Rough figures, taken from calculations and perturbed at random

- monoclinic HfO2, extra N atom between lattice sites adjacent to Ti at a site normally held by Hf: approximate HSE06 (remark: Ti_Hf–N_i(+5) may not be converged; Ti_Hf–N_i can rearrange into a lower defect; N_i can rearrange into a lower defect) complex binding energy, Ti_Hf(+1) + N_i(+3) + h⁺ → Ti_Hf–N_i(+5) 0.99 eV
- wurtzite GaN, Ca substituting for Ga paired with an extra, interstitial F atom: approximate HSE06 (remark: Ca_Ga–F_i(0) can rearrange into a lower defect; Ca_Ga–F_i can rearrange into a lower defect; F_i can rearrange into a lower defect) E_B (neutral) 0.98 eV